According to ML-r²SCAN, Ru and Sb on each other's sites in Ca4La2RuSbO12 (C2/m) (charge: 0) has an energy to exchange two nearby atoms of -0.05 eV.
According to ML-r²SCAN, the Se–Sn antisite pair in Sn2O4Se (#4) (charge: 0) has an energy to exchange two nearby atoms of 3.19 eV.
At the ML-r²SCAN level, the Ti–Sb antisite pair in Ti2SbS2 (#11) (charge: 0) shows an energy to exchange two nearby atoms of 4.16 eV.
According to ML-r²SCAN, the Hf–Ti antisite pair in HfTi2N2 (#166) (charge: 0) has an energy to exchange two nearby atoms of 0.23 eV.
According to ML-r²SCAN, the Ir–In antisite pair in La7In21FeIr7 (#107) (charge: 0) has an energy to exchange two nearby atoms of 1.28 eV.
At the ML-r²SCAN level, the K–Cd antisite pair in KCd3Cl7·4H2O (#11) (charge: 0) shows an energy to exchange two nearby atoms of 1.52 eV.
According to ML-r²SCAN, the Ge–Si antisite pair in ordered Ge0.5Si0.5 (#216) (charge: 0) has an energy to exchange two nearby atoms of -0.01 eV.
At the ML-r²SCAN level, the As–Fe antisite pair in ScFe2AsN (#63) (charge: 0) shows an energy to exchange two nearby atoms of 3.58 eV.
At the ML-r2SCAN+rVV10 level, the Ag–Mg antisite pair in Ag2MgSiSe4 (#121) (charge: 0) shows an energy to exchange two nearby atoms of 0.14 eV.
According to ML-r²SCAN, the Zn–Mg antisite pair in ordered Mg1.5Zn0.5C (#194) (charge: 0) has an energy to exchange two nearby atoms of 1.07 eV.
According to ML-r²SCAN, the Pd–S antisite pair in PdS (#131) (charge: 0) has an energy to exchange two nearby atoms of 3.74 eV.
According to ML-r²SCAN, the Au–Y antisite pair in Y2Au3Al (#69) (charge: 0) has an energy to exchange two nearby atoms of 2.57 eV.